Estimated by a model fitted to DFT

estimated r²SCAN+rVV10 predicts that a hexagonal SrCuAs(11-20)/cubic PbSe(111) junction has an interfacial work of separation of 1.08 J/m^2.
estimated r²SCAN+rVV10 predicts that a TiSi2(010) (Cmcm)/tetragonal Ta3B2(111) junction has an interfacial work of separation of 4.27 J/m^2.